Approximate values from a learned model for materials that may not exist:

Q: What does ML-HSE06+SOC give for the Al<sub>x</sub>Ga<sub>1−x</sub>N (x = 0.75)/Mg<sub>x</sub>Zn<sub>1−x</sub>O (x = 0.1875) heterojunction, coherently strained to (0001)-oriented AlN (remark: this method failed a lab check)?
A: The conduction band offset of the second layer with respect to the first layer is -1.15 eV.

Task: estimate the ML-DFT (r2SCAN) result for the (101) surface of Na12Hg3Ge2Se2S6 (P4/mmm).
Answer: IP 3.58 eV

Task: estimate the ML-hybrid DFT (HSE06) result for Rb<sub>2</sub>ZnLiSe<sub>4</sub> (I-4).
Answer: estimated band gap 0.31 eV

Q: What does ML-DFT (r2SCAN) give for the (311) surface of HfTaCo4 (F-43m)?
A: The surface energy γ is 2.67 J/m^2.

Q: What does ML-r²SCAN+rVV10 give for the tetragonal Ba<sub>4</sub>As<sub>2</sub>O(001)/cubic BaSnO<sub>3</sub>(110) interface (remark: this method failed a lab check)?
A: The interfacial work of separation is 1.08 J/m^2.

Task: estimate the ML-DFT (r2SCAN) result for LiMg<sub>4</sub>GaSbPt (Cmmm).
Answer: formation energy -0.50 eV per atom

Task: estimate the ML-hybrid DFT (HSE06) result for Rb3CoBr5 (I4/mcm).
Answer: ε<sub>inf</sub> 2.80

Q: What does ML-r²SCAN+rVV10 give for amorphous Sb33S33Se34 (remark: a learned potential made the glass)?
A: The formation energy per atom is -0.12 eV per atom.

Task: estimate the ML-DFT (r2SCAN) result for Sr<sub>6</sub>TcO<sub>8</sub> (Fm-3m).
Answer: estimated band gap 1.85 eV

Task: estimate the ML-DFT (r2SCAN) result for the (11-2) surface of Ba3Mg2F4 (C2/m).
Answer: work function 2.24 eV

Task: estimate the ML-DFT (r2SCAN) result for a neutral missing Ir atom in Co<sub>3</sub>Ir<sub>3</sub>Al<sub>2</sub> (P4/mmm) (Ir-rich).
Answer: formation energy E<sub>f</sub> 1.26 eV

Q: What does ML-r²SCAN+rVV10 on a learned potential's paths give for migration of the S interstitial in Li<sub>2</sub>AgNbS<sub>4</sub> (Pmn2<sub>1</sub>) (path: the easiest)?
A: The migration energy barrier is 0.57 eV.

Task: estimate the ML-DFT (r2SCAN) result for the Hf<sub>3</sub>In–HfSiO<sub>4</sub> interface (remark: a learned potential made the glass; this method failed a lab check).
Answer: effective work function 3.95 eV

Task: estimate the ML-r²SCAN+rVV10 result for Pb(111) on a ZnF<sub>2</sub>(110) (rutile structure) substrate (remark: this method failed a lab check).
Answer: interfacial work of separation 0.43 J/m^2

Task: estimate the ML-r²SCAN+rVV10 result for Cs2LiNaTe2 (Ibam).
Answer: estimated band gap 2.71 eV

Q: What does ML-r²SCAN+rVV10 give for K<sub>2</sub>LaCl<sub>5</sub> (Pnma)?
A: The m<sub>h</sub>* is 5.8 m0.

Task: estimate the ML-r²SCAN+U+rVV10 result for MnGa<sub>2</sub>I<sub>4</sub>Cl<sub>4</sub> (C2/m).
Answer: CBM effective mass 1.07 m0

Q: What does ML-DFT (r2SCAN) give for the (20-21) surface of YPtAs (P63/mmc)?
A: The work function is 3.77 eV.

Q: What does ML-DFT (r2SCAN) give for Dy<sub>2</sub>MoO<sub>6</sub> (dysprosium oxymolybdate) (P2/c) (remark: 4f levels left out)?
A: The estimated band gap is 2.77 eV.

Task: estimate the ML-hybrid DFT (HSE06) result for LaMnOTe2 (C2/m).
Answer: estimated band gap 0.00 eV

Task: estimate the ML-RPBE result for the (170) facet of Y7TmCo7Ni6Ge13 (Cmcm).
Answer: E<sub>ads</sub>(H) from RPBE -0.61 eV

Q: What does ML-DFT (r2SCAN) give for Mn11As4Te5 (Cmme)?
A: The high-frequency dielectric constant ε<sub>∞</sub> (r2SCAN) is 10.1.

Q: What does ML-DFT (r2SCAN) give for Sc<sub>5</sub>Rh<sub>2</sub>Mg<sub>4</sub> (Pbam)?
A: The bulk modulus K is 66 GPa.

Q: What does ML-r²SCAN+rVV10 with HSE06 band edges give for Pnma PtSi(101) on I4/mcm AgAuF4(100) (remark: this method failed a lab check)?
A: The Φ<sub>Bn</sub> is 1.10 eV.

Task: estimate the ML-HSE06+SOC result for In0.4375Al0.125Ga0.4375P/MgS on GaAs(110) (remark: this method failed a lab check).
Answer: valence band offset of the first layer with respect to the second layer 2.13 eV

Q: What does ML-DFT (r2SCAN) give for V<sub>6</sub>Mo<sub>5</sub>Ir (Immm)?
A: The shear modulus is 102 GPa.

Q: What does ML-DFT (r2SCAN) give for Hf<sub>3</sub>Zr<sub>3</sub>ZnO<sub>13</sub> (Pbam)?
A: The estimated band gap is 3.99 eV.

Task: estimate the ML-DFT (r2SCAN) result for a (502)-oriented surface of GeAs (germanium arsenide) (Pbca) (from the bulk band edges).
Answer: IP 5.01 eV

Q: What does ML-DFT (r2SCAN) give for a neutral Ca vacancy in Ca2Mg4NiSe7 (R-3m) (Ca-rich)?
A: The formation energy E<sub>f</sub> is 5.74 eV.

Q: What does ML-r²SCAN with HSE06 band edges give for a Li interstitial in WO<sub>3</sub> (tungsten trioxide) (P-1) (in the growth that favours it most) (remark: further charges may be stable)?
A: The formation energy for E<sub>F</sub> in the middle of the band gap is -1.19 eV.

Q: What does ML-DFT (r2SCAN) give for PtTe on GaN(0001)?
A: The interface energy is 1.25 J/m^2.

Q: What does ML-DFT (r2SCAN) give for CaRu<sub>6</sub>Au<sub>5</sub> (Immm)?
A: The formation energy is 0.09 eV per atom.